# Neural-network predictions for possibly hypothetical materials

[ML-DFT-r2SCAN] Sr4YThH15 (C2/c): hole density of states mass = 2.04 m_e
[ML-r²SCAN+rVV10] Tl(0001) on Ti-ended Ti2GaC(0001) (211 MAX structure) (remark: this method failed a lab check): work of adhesion (at most twice the metal's surface energy) = 0.92 J/m²
[ML-r²SCAN+rVV10] CoPt(100) (P4/mmm)/BaSe3(001) (P-421m), coincidence cell 2: interface dipole = -0.70 eV
[ML-r²SCAN shifted to the HSE06 gap] Na2Ca3Al2F14 (I213): efficiency of an ideal solar cell 0.5 μm thick by direct absorption = 0.0 %